Machine-learning estimates, not calculations

With ML-estimated r²SCAN+rVV10, we obtain for cubic zinc sulfide (110) with a cubic cobalt aluminide (100) overlayer (remark: this method failed a lab check: work of separation) a work of separation of 2.8 J m⁻².

With ML-estimated r²SCAN+rVV10, we obtain for rhombohedral cesium dichloroiodide (11-20) with a tetragonal manganese aluminum (001) overlayer (remark: this method failed a lab check: work of separation) a work of separation of 1.3 J m⁻².

Calculations on the gallium(010)/hafnium oxide (−111) (baddeleyite type) interface with ML-estimated r²SCAN+rVV10 (remark: this method failed a lab check: a work of adhesion's change between two substrates) yield a work of separation of 1 J m⁻².

Calculations on C2/m TaSb2(20-1) on Im-3m Ta(100) with ML-estimated r²SCAN+rVV10 yield a work of separation of 2.8 J m⁻².